Machine-learning estimates, not calculations

At the surrogate HSE level, Zn on Si's site next to interstitial vanadium (V, which isn't a vacancy) in diamond cubic Si [Fd-3m] shows a binding energy (positive if they attract) (Zn_Si(-1) + vanadium_i(+2) → Zn_Si–vanadium_i(+1)) of 1.96 eV.